Estimates, from a fitted model

# ML-estimated fundamental band gap [eV]; ML-estimated elastic modulus [gigapascals]; ML-estimated Debye temperature [K]
SrBiSe3Ag | 0.90 53 190
CrSn0.98Si0.02Te3 | 0.22 41.1 180
Zn0.7Be0.3O | 4.17 165 531
KH3Te2O6 | 4.14 35.4 245
In2.88Mn0.12PrS6 | 1.15 71 265
KSbTe2 | 0.50 33.5 163
RbSnN | 1.33 56 230
Ba4HoB3O10 | 5.46 87 336
Sn0.14Ge0.86Se | 1.04 40.8 209
NaInS1.25Se0.75 | 2.66 65 265
La0.98FeI0.3O2.7 | 1.77 131 354
NiTe0.99P0.01O4 | 2.78 210 501
Cd9Bi6Ir2S22 | 1.20 58 207
K2PdBr2.84Cl1.16 | 1.70 18.7 158
CeVF5O16 | 2.46 22.5 231
Bi2AlO4Cl [P4/mmm] | 2.77 106 319